{"formula": "SiYOxNy glass (Si:Y = 92:8, O:N = 91:9)", "xc": "an ML model of a learned potential", "mass density [g/cm³]": 2.50}
{"formula": "Al₀.₄₁Si₀.₃₁Y₀.₂₈O₁.₆₅₅ glass", "xc": "an ML model of a learned potential", "mass density [g/cm³]": 3.41}
{"formula": "SiTaSrOxNy glass (Si:Ta:Sr = 60:34:6, O:N = 84:16)", "xc": "an ML model of a learned potential", "mass density [g/cm³]": 4.30}
{"formula": "Al₁₀Sb₈Se₈₂ glass", "xc": "an ML model of a learned potential", "mass density [g/cm³]": 4.27}
{"formula": "amorphous Mg36Si32Al32 oxide", "xc": "an ML model of a learned potential", "mass density [g/cm³]": 2.68}
{"formula": "amorphous Sb90Ga10 oxide", "xc": "an ML model of a learned potential", "mass density [g/cm³]": 4.37}
{"formula": "Ge₀.₈₄Al₀.₁₆O₁.₉₂ glass", "xc": "an ML model of a learned potential", "mass density [g/cm³]": 3.12}
{"formula": "amorphous As54La46 oxynitride with 11% N", "xc": "an ML model of a learned potential", "mass density [g/cm³]": 5.16}
{"formula": "As₁₁Ge₁₇S₇₂ glass", "xc": "an ML model of a learned potential", "mass density [g/cm³]": 2.45}
{"formula": "GeLaOxNy glass (Ge:La = 90:10, O:N = 85:15)", "xc": "an ML model of a learned potential", "mass density [g/cm³]": 3.97}
{"formula": "amorphous Sb96Sr4 oxide", "xc": "an ML model of a learned potential", "mass density [g/cm³]": 4.39}
{"formula": "amorphous Sb24Ge76", "xc": "an ML model of a learned potential", "mass density [g/cm³]": 5.18}
{"formula": "YGaSrOxNy glass (Y:Ga:Sr = 51:40:9, O:N = 90:10)", "xc": "an ML model of a learned potential", "mass density [g/cm³]": 4.72}
{"formula": "Si₀.₄₅Y₀.₃₁Al₀.₂₄O₁.₇₂₅ glass", "xc": "an ML model of a learned potential", "mass density [g/cm³]": 3.36}
{"formula": "Sb₁₄Si₆Te₈₀ glass", "xc": "an ML model of a learned potential", "mass density [g/cm³]": 5.71}
{"formula": "amorphous Al48Si23Y15Ti14 oxide", "xc": "an ML model of a learned potential", "mass density [g/cm³]": 3.26}